According to ML-r2SCAN meta-GGA, a La2O6W(110) slab (I41/acd) (from the bulk band edges) has an electron affinity of 2.36 eV. At the ML-r²SCAN + spin-orbit coupling level, F6HfLi2 (P42/mnm) shows a r2SCAN gap with the coupling of 7.89 eV.